Q: What does ML-r²SCAN+rVV10 with HSE06 band edges give for monolayer SnS2 on Cu3Au(111) (remark: this method failed a lab check)?
A: The electron barrier is 0.18 eV.

Q: What does ML-r²SCAN+rVV10 with HSE06 band edges give for the Sb(01-12)/1L-ZrS$_2$ junction (remark: this method failed a lab check)?
A: The electron barrier is 0.27 eV.

Task: estimate the ML-r²SCAN+rVV10 with HSE06 band edges result for the Co(10-10)/1L-PdS$_2$ junction (remark: this method failed a lab check).
Answer: electron barrier 0.88 eV

Task: estimate the ML-r²SCAN+rVV10 with HSE06 band edges result for monolayer TiS3 on 1T-TaS2 (remark: this method failed a lab check).
Answer: electron barrier 0.59 eV

Task: estimate the ML-r²SCAN+rVV10 with HSE06 band edges result for the TaSe$_2$/1L-GeS junction (remark: this method failed a lab check).
Answer: electron barrier 2.13 eV

Q: What does ML-r²SCAN+rVV10 with HSE06 band edges give for the Cr(110)/1L-BiOBr junction (remark: this method failed a lab check)?
A: The electron barrier is -0.58 eV.

Q: What does ML-r²SCAN+rVV10 with HSE06 band edges give for the Y(0001)/1L-phosphorene junction (remark: this method failed a lab check)?
A: The electron barrier is 0.70 eV.

Q: What does ML-r²SCAN+rVV10 with HSE06 band edges give for the Cu$_3$Au(111)/1L-Sb$_2$Te$_3$ junction (remark: this method failed a lab check)?
A: The electron barrier is -0.26 eV.

Task: estimate the ML-r²SCAN+rVV10 with HSE06 band edges result for the NbS$_2$/1L-Bi$_2$Se$_3$ junction (remark: this method failed a lab check).
Answer: electron barrier 0.52 eV

Task: estimate the ML-r²SCAN+rVV10 with HSE06 band edges result for monolayer Sb2Te3 on TaSe2 (remark: this method failed a lab check).
Answer: electron barrier 0.56 eV

Task: estimate the ML-r²SCAN+rVV10 with HSE06 band edges result for the Y(10-10)/1L-WSSe (S side down) junction (remark: this method failed a lab check).
Answer: electron barrier 0.76 eV

Task: estimate the ML-r²SCAN+rVV10 with HSE06 band edges result for the AuIn$_2$(111)/1L-PtS$_2$ junction (remark: this method failed a lab check).
Answer: electron barrier 0.81 eV

Task: estimate the ML-r²SCAN+rVV10 with HSE06 band edges result for the Mo(111)/1L-PtS$_2$ junction (remark: this method failed a lab check).
Answer: electron barrier 1.74 eV

Q: What does ML-r²SCAN+rVV10 with HSE06 band edges give for the Nb(110)/1L-ZrSe$_2$ junction (remark: this method failed a lab check)?
A: The electron barrier is 0.35 eV.

Q: What does ML-r²SCAN+rVV10 with HSE06 band edges give for monolayer GeSe on Rh(111) (remark: this method failed a lab check)?
A: The electron barrier is 0.79 eV.

Task: estimate the ML-r²SCAN+rVV10 with HSE06 band edges result for the As(01-12)/1L-ZrSe$_3$ junction (remark: this method failed a lab check).
Answer: electron barrier 0.41 eV